Compound	Space group	Case	Functional	Remark	Result
Y15Ga6TeSe2	I4/mcm	-	ML-r2SCAN meta-GGA	-	Drude plasma frequency 1.44 eV
BiScO3/BiAl0.25Sc0.75O3 on KTaO3(001)	-	-	an ML model of a dielectric-dependent hybrid+SOC	this method failed a lab check	band offset CBM(second layer) − CBM(first layer) -0.09 eV
Ca(001)/BaF2(110) interface	-	-	ML-r2SCAN+rVV10	this method failed a lab check	W_sep 0.58 J/m2
monoclinic Ti9CuNi2	Cm, no. 8	V_Cu (q = 0), Cu-rich limit	ML-r2SCAN meta-GGA	-	E_f 1.81 eV
orthorhombic Pr2Co2InC	Immm, no. 71	-	ML-r2SCAN meta-GGA	4f levels left out	estimated Eg 0.00 eV
single-layer GaSe on a graphite electrode	-	-	ML-r2SCAN+rVV10	-	unrelaxed work of adhesion 0.28 J/m2
SrZrO3/Pb0.5Ca0.5ZrO3 heterojunction grown on KTaO3(001)	-	-	an ML model of a dielectric-dependent hybrid+SOC	this method failed a lab check	band offset VBM(first layer) − VBM(second layer) -1.61 eV
Sc2WN3	Immm	neutral N vacancy, N-rich	ML-r2SCAN meta-GGA	-	E_f 2.36 eV
monoclinic Tc2PdPt8	C2/m, no. 12	-	ML-r2SCAN meta-GGA	-	E_f -0.12 eV per atom
Cu with P in solid solution (550 K)	-	-	ML-r2SCAN meta-GGA	-	grain boundary segregation free energy -0.87 eV
orthorhombic calcium zirconium trioxide (CaZrO3)	Pnma, no. 62	Eu_Zr, growth conditions giving the lowest defect formation energy	ML-r2SCAN with HSE06 band edges	further charges may be stable	defect formation enthalpy with the Fermi energy at midgap 0.59 eV
hexagonal BaZnSnSe4	P-62m, no. 189	(21-30) surface, from the bulk band edges	ML-r2SCAN meta-GGA	-	IP 5.49 eV
single-layer GeSe on a Bi(0001) electrode	-	-	ML-r2SCAN+rVV10	-	unrelaxed work of adhesion 0.40 J/m2
tetragonal Tl3GeF7	P4/mbm, no. 127	-	ML-r2SCAN meta-GGA	-	electronic contribution to the dielectric constant 3.13
ZnSnO3(11-20) on SnO2(100)	-	-	ML-r2SCAN+rVV10 with HSE06 band edges	-	band offset VBM(film) − VBM(substrate) 0.13 eV
K3Dy2YTe6	C2/m	(131) surface, from the bulk band edges	ML-r2SCAN+rVV10	4f levels left out	IP 4.66 eV